Properties predicted by machine learning.

non-crystalline GaGeSiS (atomic ratio Ga:Ge:Si:S = 11:43:9:37) / ML-r²SCAN+D3 (remark: a learned potential made the glass) / ΔEf: -0.22 eV per atom
non-crystalline AsTeS (atomic ratio As:Te:S = 26:38:36) / ML-r²SCAN+D3 (remark: a learned potential made the glass) / ΔEf: 0.02 eV per atom
non-crystalline P–Y–O–N (24.4 at.% P, 9.5 at.% Y, 48.3 at.% O and 17.9 at.% N) / ML-DFT (r2SCAN) (remark: a learned potential made the glass) / ΔEf: -2.45 eV per atom
amorphous Se51Al37Ti12 oxynitride with 32% N / ML-DFT (r2SCAN) (remark: a learned potential made the glass) / ΔEf: -1.81 eV per atom
non-crystalline AsTe (atomic ratio As:Te = 28:72) / ML-r²SCAN+D3 (remark: a learned potential made the glass) / ΔEf: 0.12 eV per atom
non-crystalline AsSbSe (atomic ratio As:Sb:Se = 64:9:27) / ML-r²SCAN+D3 (remark: a learned potential made the glass) / ΔEf: 0.05 eV per atom
amorphous Ta58Si42 oxynitride with 32% N / ML-DFT (r2SCAN) (remark: a learned potential made the glass) / ΔEf: -2.22 eV per atom
non-crystalline Ga–Mg–O (36.4 at.% Ga, 4.5 at.% Mg and 59.1 at.% O) / ML-DFT (r2SCAN) (remark: a learned potential made the glass) / ΔEf: -2.29 eV per atom
amorphous Y53Si35Sr12 oxide / ML-DFT (r2SCAN) (remark: a learned potential made the glass) / ΔEf: -3.46 eV per atom
amorphous Al38Se38Y24 oxynitride with 31% N / ML-DFT (r2SCAN) (remark: a learned potential made the glass) / ΔEf: -2.24 eV per atom
non-crystalline GeAsS (atomic ratio Ge:As:S = 13:27:60) / ML-r²SCAN+D3 (remark: a learned potential made the glass) / ΔEf: -0.15 eV per atom
non-crystalline GeSbSeS (atomic ratio Ge:Sb:Se:S = 8:8:47:37) / ML-r²SCAN+D3 (remark: a learned potential made the glass) / ΔEf: -0.02 eV per atom
non-crystalline Sr–Al–Ta–O (30.5 at.% Sr, 11.2 at.% Al, 3.1 at.% Ta and 55.2 at.% O) / ML-DFT (r2SCAN) (remark: a learned potential made the glass) / ΔEf: -3.07 eV per atom
non-crystalline SbSeS (atomic ratio Sb:Se:S = 20:72:8) / ML-r²SCAN+D3 (remark: a learned potential made the glass) / ΔEf: -0.02 eV per atom
amorphous Sb22Ge15S63 / ML-r²SCAN+D3 (remark: a learned potential made the glass) / ΔEf: -0.25 eV per atom
non-crystalline InAsSbTe (atomic ratio In:As:Sb:Te = 23:9:15:53) / ML-r²SCAN+D3 (remark: a learned potential made the glass) / ΔEf: -0.18 eV per atom
non-crystalline GaAsTe (atomic ratio Ga:As:Te = 10:31:59) / ML-r²SCAN+D3 (remark: a learned potential made the glass) / ΔEf: 0.02 eV per atom
non-crystalline Al–Mg–O (27.6 at.% Al, 15.5 at.% Mg and 56.9 at.% O) / ML-DFT (r2SCAN) (remark: a learned potential made the glass) / ΔEf: -3.02 eV per atom
non-crystalline GeSiAsSeS (atomic ratio Ge:Si:As:Se:S = 24:10:17:28:21) / ML-r²SCAN+D3 (remark: a learned potential made the glass) / ΔEf: -0.20 eV per atom
amorphous Ge78Ta22 oxynitride with 27% N / ML-DFT (r2SCAN) (remark: a learned potential made the glass) / ΔEf: -1.82 eV per atom
amorphous Si72Mo18Y10 oxide / ML-DFT (r2SCAN) (remark: a learned potential made the glass) / ΔEf: -2.88 eV per atom
non-crystalline GeAsSbS (atomic ratio Ge:As:Sb:S = 5:21:16:58) / ML-r²SCAN+D3 (remark: a learned potential made the glass) / ΔEf: -0.15 eV per atom
amorphous S oxynitride with 12% N / ML-DFT (r2SCAN) (remark: a learned potential made the glass) / ΔEf: -1.80 eV per atom
non-crystalline Si–Ta–Y–O (25.5 at.% Si, 4.6 at.% Ta, 3 at.% Y and 66.9 at.% O) / ML-DFT (r2SCAN) (remark: a learned potential made the glass) / ΔEf: -2.99 eV per atom
non-crystalline Sc–Si–O–N (26.1 at.% Sc, 12.8 at.% Si, 53.8 at.% O and 7.3 at.% N) / ML-DFT (r2SCAN) (remark: a learned potential made the glass) / ΔEf: -3.15 eV per atom
non-crystalline GeAsSbSe (atomic ratio Ge:As:Sb:Se = 7:21:19:53) / ML-r²SCAN+D3 (remark: a learned potential made the glass) / ΔEf: -0.09 eV per atom
non-crystalline Al–Ta–Si–O (29.1 at.% Al, 5.6 at.% Ta, 2.6 at.% Si and 62.8 at.% O) / ML-DFT (r2SCAN) (remark: a learned potential made the glass) / ΔEf: -3.08 eV per atom
non-crystalline Y–Si–Ti–O–N (23.3 at.% Y, 11.8 at.% Si, 3.1 at.% Ti, 56.3 at.% O and 5.6 at.% N) / ML-DFT (r2SCAN) (remark: a learned potential made the glass) / ΔEf: -3.30 eV per atom
non-crystalline Si–Sr–Ti–O–N (25.4 at.% Si, 7 at.% Sr, 6.7 at.% Ti, 40.2 at.% O and 20.7 at.% N) / ML-DFT (r2SCAN) (remark: a learned potential made the glass) / ΔEf: -2.36 eV per atom
non-crystalline Si–Mg–Ti–Sc–O (17.8 at.% Si, 14.7 at.% Mg, 3.5 at.% Ti, 2.7 at.% Sc and 61.3 at.% O) / ML-DFT (r2SCAN) (remark: a learned potential made the glass) / ΔEf: -3.00 eV per atom
non-crystalline Si–Y–Sc–O–N (22.8 at.% Si, 11.2 at.% Y, 3.4 at.% Sc, 53.3 at.% O and 9.4 at.% N) / ML-DFT (r2SCAN) (remark: a learned potential made the glass) / ΔEf: -2.94 eV per atom
non-crystalline GaSbTe (atomic ratio Ga:Sb:Te = 9:20:71) / ML-r²SCAN+D3 (remark: a learned potential made the glass) / ΔEf: -0.04 eV per atom